Learned estimates of DFT results:

Calculations on orthorhombic BaTiO3(100) covered by cubic SnTe(100) with ML-r2SCAN+rVV10 with HSE06 band edges yield a valence-band edge of SnTe above that of BaTiO3 of 3.51 eV. Calculations on monoclinic BiVO4(010) covered by trigonal BeF2(10-10) with ML-r2SCAN+rVV10 with HSE06 band edges yield a valence-band edge of BeF2 above that of BiVO4 of -3.37 eV. Calculations on P63/mmc BaNiO3(10-10) on Pnnm OsAs2(001) with ML-r2SCAN+rVV10 with HSE06 band edges yield a valence-band edge of BaNiO3 above that of OsAs2 of -2.12 eV. Calculations on P42/mnm TiO2(110) on P4/nmm BaZrN2(001) with ML-r2SCAN+rVV10 with HSE06 band edges yield a valence-band edge of TiO2 above that of BaZrN2 of -2.54 eV.